Machine-learning estimates, not calculations

Q: What does surrogate r²SCAN+rVV10 give for TiSi(210) (FeB type) covered by Al(001) (remark: this method has passed no lab check, and failed one on pairs that react)?
A: The interfacial work of separation is 2.16 J/m².

Q: What does surrogate r²SCAN+rVV10 give for Y4C5(100) on a RbYS2(0001) substrate (remark: this method failed a lab check: work of separation)?
A: The interfacial work of separation is 0.19 J/m².

Task: estimate the surrogate r²SCAN+rVV10 result for Ho(10-10) on a Fe2B(001) substrate.
Answer: interfacial work of separation 4.1 J/m²

Q: What does surrogate r²SCAN+rVV10 give for HoS(100) on a HfB2(11-20) substrate?
A: The interfacial work of separation is 2.12 J/m².